Output of a DFT surrogate for possibly hypothetical materials

Calculations on scandium vacancy (V(Sc)) diffusion in Ag1 S2 Sc1 in #6 (ion charge: 2, path: the easiest) with ML-r2SCAN+rVV10 on a learned potential's paths yield a migration barrier of 1.19 eV.
Calculations on Sc(i) diffusion in Mg1 S6 Sc5 in #12 (path: the easiest) with ML-r2SCAN on a learned potential's paths yield a migration barrier of 1.07 eV.
Calculations on manganese vacancy (V(Mn)) diffusion in Cu1 Mn3 Pd1 in #221 (path: the easiest) with ML-r2SCAN on a learned potential's paths yield a migration barrier of 0.71 eV.
With ML-r2SCAN on a learned potential's paths, we obtain for Ge(i) diffusion in Ba1 Ge1 Na1 in #63 (path: the easiest) a migration barrier of 0.53 eV.
Calculations on aluminum vacancy (V(Al)) diffusion in Al2 Rh1 in #70 (path: the easiest) with ML-r2SCAN on a learned potential's paths yield a migration barrier of 0.44 eV.
With ML-HSE06 on a learned potential's paths, we obtain for lanthanum vacancy (Vac(La)) diffusion in La2 Li1 O6 V1 in #14 (ion charge: 2, path: the easiest) a migration barrier of 2.06 eV.
Calculations on bismuth vacancy (V(Bi)) diffusion in Bi4 Li14 Se5 Te2 in #2 (ion charge: 3, path: the easiest) with ML-r2SCAN+rVV10 on a learned potential's paths yield a migration barrier of 0.79 eV.
With ML-r2SCAN+U on a learned potential's paths, we obtain for Ni(i) diffusion in Ni2 O4 Zr1 in #62 (ion charge: 2, path: the easiest) a migration barrier of 1.13 eV.
Calculations on Al migration by the vacancy mechanism in GaAlP2 in Pmc21 (charge: 2, path: the easiest) with ML-r2SCAN on a learned potential's paths yield a migration barrier of 1.82 eV.
Calculations on O migration by the interstitial mechanism in Co2O3 in R-3c (path: the easiest) with ML-HSE06 on a learned potential's paths yield a migration barrier of 1.19 eV.
With ML-r2SCAN on a learned potential's paths, we obtain for S migration by the vacancy mechanism in KBaYS3 in C2/m (charge: -2, path: the easiest) a migration barrier of 1.34 eV.
Calculations on Se(i) diffusion in Be1 Hg3 Se4 in #121 (path: the easiest) with ML-r2SCAN on a learned potential's paths yield a migration barrier of 0.20 eV.
Calculations on barium vacancy (V(Ba)) diffusion in Ba1 O1 Se2 Sn1 in #19 (ion charge: 2, path: the easiest) with ML-HSE06 on a learned potential's paths yield a migration barrier of 0.87 eV.
Calculations on oxygen vacancy (V(O)) diffusion in O2 Rh1 in #136 (ion charge: -2, path: the easiest) with ML-r2SCAN+U on a learned potential's paths yield a migration barrier of 2.65 eV.
With ML-HSE06 on a learned potential's paths, we obtain for yttrium vacancy (V(Y)) diffusion in Sc4 Te9 Y2 in #70 (ion charge: 2, path: the easiest) a migration barrier of 1.52 eV.
With ML-r2SCAN on a learned potential's paths, we obtain for Sb migration by the vacancy mechanism in Er4Sb3 in I-43d (path: the easiest) a migration barrier of 1.81 eV.
With ML-HSE06 on a learned potential's paths, we obtain for Se(i) diffusion in Ag3 Au1 Se2 in #155 (path: the easiest) a migration barrier of 0.39 eV.
With ML-r2SCAN on a learned potential's paths, we obtain for V migration by the vacancy mechanism in V2Si in Pnma (path: the easiest) a migration barrier of 1.19 eV.
Calculations on Si migration by the vacancy mechanism in CaHgSi2P4 in I-4 (charge: 1, path: the easiest) with ML-HSE06 on a learned potential's paths yield a migration barrier of 0.95 eV.
Calculations on Hf migration by the vacancy mechanism in HfV2O4 in I41/a (charge: 2, path: the easiest) with ML-HSE06 on a learned potential's paths yield a migration barrier of 2.42 eV.
With ML-r2SCAN on a learned potential's paths, we obtain for oxygen vacancy (V(O)) diffusion in La3 O6 Y1 in #206 (ion charge: -2, path: the easiest) a migration barrier of 0.77 eV.
Calculations on K migration by the interstitial mechanism in KLi3SiS4 in P-1 (charge: 2, path: the easiest) with ML-r2SCAN on a learned potential's paths yield a migration barrier of 0.31 eV.
Calculations on indium vacancy (V(In)) diffusion in C2 In3 in #164 (path: the easiest) with ML-r2SCAN on a learned potential's paths yield a migration barrier of 0.57 eV.
Calculations on La(i) diffusion in Bi7 La8 Se5 Ti14 in #147 (path: the easiest) with ML-r2SCAN on a learned potential's paths yield a migration barrier of 0.85 eV.
With ML-HSE06 on a learned potential's paths, we obtain for chlorine vacancy (V(Cl)) diffusion in Cl2 Ni1 in #166 (ion charge: -1, path: the easiest) a migration barrier of 1.10 eV.
With ML-r2SCAN+U on a learned potential's paths, we obtain for zinc vacancy (V(Zn)) diffusion in B2 O6 Zn3 in #58 (ion charge: 2, path: the easiest) a migration barrier of 0.69 eV.
Calculations on cobalt vacancy (V(Co)) diffusion in Co3 Rh1 in #221 (path: the easiest) with ML-r2SCAN on a learned potential's paths yield a migration barrier of 0.86 eV.
Calculations on molybdenum vacancy (V(Mo)) diffusion in C1 Mo4 Ni2 in #227 (path: the easiest) with ML-r2SCAN on a learned potential's paths yield a migration barrier of 2.05 eV.
Calculations on oxygen vacancy (V(O)) diffusion in O4 Zn2 Zr1 in #74 (ion charge: -2, path: the easiest) with ML-r2SCAN on a learned potential's paths yield a migration barrier of 0.92 eV.
With ML-r2SCAN on a learned potential's paths, we obtain for Er(i) diffusion in Cd2 Er3 O16 Pb1 Sb5 in #2 (ion charge: 1, path: the easiest) a migration barrier of 1.67 eV.
Calculations on strontium vacancy (V(Sr)) diffusion in rock-salt SrPo (ion charge: 2, path: the easiest) with ML-r2SCAN+rVV10 on a learned potential's paths yield a migration barrier of 1.54 eV.
With ML-r2SCAN on a learned potential's paths, we obtain for tellurium vacancy (V(Te)) diffusion in ordered InTe0.75S0.25 in #186 (ion charge: 2, path: the easiest) a migration barrier of 1.12 eV.